Machine-learning estimates, not calculations

We ran surrogate HSE06 on Sb in place of one Si atom beside a Ba atom occupying a Si site in alpha-quartz SiO2 (P3221) and found that its binding energy (positive if they attract) (Ba_Si(-2) + Sb_Si(0) → Ba_Si–Sb_Si(-2)) is 0.5 eV.
When the first-neighbour pair formed by Cl substituting for N and C substituting for Ga in wurtzite GaN is calculated with ML-predicted HSE06, the binding energy (positive if they attract) (C_Ga(+1) + Cl_N(0) + e⁻ → C_Ga–Cl_N(0)) is 2.25 eV.
When the nearest-neighbour configuration of N at an interstitial site and one Na atom in place of a host Al atom in alpha-Al2O3 (R-3c) is calculated with ML-estimated HSE06, the energy lowering upon pairing, Na_Al(-1) + N_i(+2) → Na_Al–N_i(+1) is 2.47 eV.
When the Fe_Mg-Cl_i pair in MgO (Fm-3m) is calculated with surrogate HSE06, the charge-neutral pair binding energy is 0.87 eV.
When Cl occupying one C site immediately neighbouring a single Sc atom replacing Si in 4H-SiC (P63mc) is calculated with ML-estimated HSE06, the binding energy (positive if they attract) (Cl_C(-1) + Sc_Si(-1) → Cl_C–Sc_Si(-2)) is 0.78 eV.
We ran ML-estimated HSE06 on the Al_Mo-V_S pair in bulk 2H-MoS2 and found that its binding energy with pair and constituents neutral is 0.59 eV.
We ran ML-HSE06 on the nearest-neighbour pair of the Ni_i defect and a single F atom replacing O in monoclinic ZrO2 (P21/c) and found that its equilibrium binding energy at mid-gap is -0.16 eV.
We ran ML-HSE06 on one N atom in place of a host O atom paired with a vacant Hf site at nearest-neighbour distance in HfO2 (Pca21) and found that its fixed-charge binding energy for N_O(-1) + v_Hf(-4) → N_O–v_Hf(-5) is -0.75 eV.